Rough figures, taken from calculations and perturbed at random

| Formula | Symmetry | Case | Theory | Remark | Result |
|---|---|---|---|---|---|
| baddeleyite-type hafnium dioxide | - | yttrium incorporated on the hafnium sublattice paired with fluorine in an interstitial position | approximate HSE06 | Y_Hf–F_i(0) can rearrange into a lower defect; the host may rearrange around Y_Hf–F_i(0); Y_Hf–F_i can rearrange into a lower defect; the host may rearrange around F_i(0); F_i can rearrange into a lower defect | Eb (isolated defects minus complex) for neutral pair from neutral constituents 0.58 eV |
| ordered Hf0.5Zr0.5O2 | Pc | lanthanum incorporated on the hafnium sublattice paired with tungsten incorporated on the hafnium sublattice, alloy with ordered site occupancy | approximate HSE06 | - | Eb (isolated defects minus complex) for (La_{Hf}-W_{Hf})[0] formed from La_{Hf}[-] + W_{Hf}[+] -0.22 eV |
| wurtzite gallium mononitride | P63mc | carbon incorporated on the gallium sublattice paired with hydrogen in an interstitial position | approximate HSE06 | - | Eb (isolated defects minus complex) for neutral pair from neutral constituents 3.57 eV |
| 4H-carborundum | - | boron incorporated on the carbon sublattice paired with fluorine in an interstitial position | approximate HSE06 | - | Eb (isolated defects minus complex) for (B_{C}-F_{i})[0] formed from B_{C}[-] + F_{i}[+] 1.82 eV |